These calculated values have been blurred a little, so none is exact

With approximate DFT-HSE06, we obtain for a vacancy of O next to a vacancy of O in HfO2 (Pca21) a (+1/0) donor level above the valence band of 4.31 eV.
Calculations on a substitutional Ag impurity at the Zn site in B4 ZnO with approximate DFT-HSE06 yield an acceptor ionization energy (0/−1) of 1.22 eV.
Calculations on S interstitial migration in hexagonal La2O3 (q = +2) with approximate DFT-r2SCAN yield a migration energy in the (0 0 1) plane of 1.55 eV.
Calculations on a Cl–P defect pair (Cl_C–P_Si) in 4H-SiC (P63mc) with approximate DFT-HSE06 yield a (+2/+1) double donor level above the valence band of 2.14 eV.
With approximate DFT-HSE06, we obtain for a C–N defect pair (C_Si–N_i) in diamond cubic Si an E_b (C_Si^{0} + N_i^{0} -> (C_Si–N_i)^{0}, > 0 is attractive) of 1.17 eV.
With approximate DFT-HSE06, we obtain for P on Ge's site next to P on Ge's site in zinc-blende SiGe (F-43m) (an ordered alloy) (remark: P_Ge–P_Ge(0) can rearrange into a lower defect; P_Ge–P_Ge can rearrange into a lower defect) an E_b (E_F at the CBM, > 0 is attractive) of 0.03 eV.
With approximate DFT-HSE06, we obtain for a C–H defect pair (C_Ge–H_i) in diamond-cubic Ge (Fd-3m) an acceptor ionization energy (0/−1) of 0.27 eV.
Calculations on a Si–vacancy defect pair (Si_Al–V_Al) in theta-Al2O3 with approximate DFT-HSE06 (remark: the host may rearrange around Si_Al–v_Al(-1)) yield a (−1/−2) double acceptor level above the valence band of 1.5 eV.
With approximate DFT-HSE06, we obtain for Al on Zr's site next to Y on Zr's site in HfZrO4 (Pc) (an ordered alloy) a (0/−2) transition level above the valence band of 0.74 eV.
With approximate DFT-r2SCAN, we obtain for O interstitial migration in fcc Ag an E_m (3D) of 0.63 eV.
Calculations on a Ta–Y defect pair (Ta_Zr–Y_Zr) in monoclinic ZrO2 (P21/c) with approximate DFT-HSE06 yield an E_b (Ta_Zr^{0} + Y_Zr^{-1} -> (Ta_Zr–Y_Zr)^{-1}, > 0 is attractive) of 0.17 eV.
With approximate DFT-HSE06, we obtain for a Be–vacancy defect pair (Be_Al–V_N) in wurtzite AlN an E_b (Be_Al^{0} + V_N^{+1} -> (Be_Al–V_N)^{+1}, > 0 is attractive) of 2.77 eV.
Calculations on an In–Ti defect pair (In_Ga–Ti_Ga) in beta-Ga2O3 (C2/m) with approximate DFT-HSE06 yield an E_b (In_Ga^{0} + Ti_Ga^{+1} -> (In_Ga–Ti_Ga)^{+1}, > 0 is attractive) of -0.1 eV.
Calculations on a Zn–Ga defect pair (Zn_Ga–Ga_i) in wurtzite GaN (P63mc) with approximate DFT-HSE06 (remark: Zn_Ga–Ga_i(+2) has rearranged away from the named sites) yield an E_b (Zn_Ga^{-1} + Ga_i^{+3} -> (Zn_Ga–Ga_i)^{+2}, > 0 is attractive) of 3.25 eV.
With approximate DFT-HSE06, we obtain for a W–H defect pair (W_In–H_i) in InGaZnO4 (P2/m) (chemically ordered alloy) (remark: at or just beyond a band edge in HSE06) a (+2/+1) double donor level above the valence band of 3.16 eV.
With approximate DFT-HSE06, we obtain for a C–H defect pair (C_O–H_i) in c-In2O3 (remark: C_O–H_i(+7) may not be converged; C_O(+6) may not be converged) an E_b (C_O^{+6} + H_i^{+1} -> (C_O–H_i)^{+7}, > 0 is attractive) of -1.91 eV.